Machine-learning estimates (not calculations)

Mg11Ni24VO36 (space group #65) by ML-r2SCANh → estimated band gap 1.92 eV
tetragonal CuAl2(101)/tetragonal AlInAs2(100) [zincblende (110)] by ML-r2SCAN+rVV10 with HSE06 band edges (remark: this method failed a lab check) → barrier height Φ_Bn 0.49 eV
manganese(IV) fluoride (MnF4) (space group #14) by ML-r2SCAN+U+rVV10 → effective mass of a hole (m*_h) 20.4 m_e
Y3RhBi (space group #11) by ML-r2SCAN+rVV10 → free-carrier plasma frequency 1.93 eV
MnFeGe5 (space group #127) by ML-DFT-r2SCAN → ΔE_f 0.13 eV atom⁻¹
FrCuZrSe3 (space group #63) by ML-HSEsol → ΔE_f -1.31 eV atom⁻¹
amorphous SiScTiON (33 at.% Si, 2.2 at.% Sc, 1.1 at.% Ti, 48.5 at.% O and 15.3 at.% N) by ML-DFT-HSE06 (remark: a learned potential made the glass) → estimated E_gap (incl. tail states) 3.84 eV
Bi4O5 (space group #137), neutral O vacancy, O-rich conditions by ML-DFT-r2SCAN → E_form 2.64 eV
Sr2Pd3Zn4In (space group #115) by ML-DFT-r2SCAN → estimated band gap 0.00 eV
amorphous zirconium hafnium lanthanum oxide (Hf/(Zr+Hf+La) = 0.27, La/(Zr+Hf+La) = 0.17) by ML-r2SCAN+rVV10 (remark: a learned potential made the glass) → modulus of elasticity 128 GPa
LaSnSb2 (space group P4/nmm) by ML-PBEsol + SOC → electron-phonon resistivity at 300 K 41.0 μΩ cm
ZrPd5Sn (space group #123) by ML-DFT-r2SCAN → free-carrier plasma frequency 2.88 eV